Within ML-HSE06 with spin–orbit coupling, InxGa1−xAs (x = 0.875)/HgxZn1−xSe (x = 0.625), pseudomorphic on ZnTe(001) (remark: this method failed a lab check) is found to have an electron barrier from the first layer into the second of -0.20 eV.
Within ML-r²SCAN, HfBaN (P3m1, No. 156) is found to have a predicted band gap of 0.00 eV.
Mg6Ti4Ni5Rh5 (P6/mmm) was studied in ML-r²SCAN, where its shear modulus equals 59 GPa.
Ga3Fe2Se (I4/mmm, No. 139) was studied in ML-r2SCAN+rVV10, where its bulk modulus equals 57 GPa.